Estimated by a model fitted to DFT

Crystal & Method & Work of separation (WoS) [J m-2] \\
\hline
monoclinic Hf$_2$Te(001)/hexagonal YSi$_2$(11$\bar{2}$0) interface & estimated r2SCAN+rVV10 & 1.22 \\